# A fitted model's guesses for possibly hypothetical materials

Calculations on AlN(0001) with a MgY overlayer with ML-r2SCAN with HSE06 band edges (remark: this method failed a lab check) yield a Schottky barrier Φ_n of 2.52 eV.
With ML-r2SCAN with HSE06 band edges, we obtain for H-terminated diamond(111) with a Nb3In overlayer (remark: this method failed a lab check) a Schottky barrier Φ_n of 4.81 eV.
Calculations on Si(001) with a RuGa overlayer with ML-r2SCAN with HSE06 band edges (remark: this method failed a lab check) yield a Schottky barrier Φ_n of 0.63 eV.
Calculations on 6H-SiC(0001) with a Cr3Si overlayer with ML-r2SCAN with HSE06 band edges (remark: this method failed a lab check) yield a Schottky barrier Φ_n of 1.01 eV.
With ML-r2SCAN with HSE06 band edges, we obtain for 3C-SiC(110) with a CaSi overlayer (remark: this method failed a lab check) a Schottky barrier Φ_n of 0.54 eV.
With ML-r2SCAN with HSE06 band edges, we obtain for InGaAs2(110) with a ScB2 overlayer (remark: this method failed a lab check) a Schottky barrier Φ_n of -0.10 eV.
Calculations on Si(111) with a VGe2 overlayer, with Li segregation with ML-r2SCAN with HSE06 band edges (remark: this method failed a lab check) yield a Schottky barrier Φ_n of 0.39 eV.
With ML-r2SCAN with HSE06 band edges, we obtain for AlN(000-1) with a Pt7Cu overlayer (remark: this method failed a lab check) a Schottky barrier Φ_n of 3.42 eV.
With ML-r2SCAN with HSE06 band edges, we obtain for LaIr5 on Si(110), with segregated Ga (remark: this method failed a lab check) a Schottky barrier Φ_n of 0.64 eV.
With ML-r2SCAN with HSE06 band edges, we obtain for V on c-BN(110) (remark: this method failed a lab check) a Schottky barrier Φ_n of 3.17 eV.
With ML-r2SCAN with HSE06 band edges, we obtain for GaAs(001) with an YIr2 overlayer (remark: this method failed a lab check) a Schottky barrier Φ_n of 0.36 eV.
With ML-r2SCAN with HSE06 band edges, we obtain for CdTe(110) with a WIr3 overlayer (remark: this method failed a lab check) a Schottky barrier Φ_n of -0.02 eV.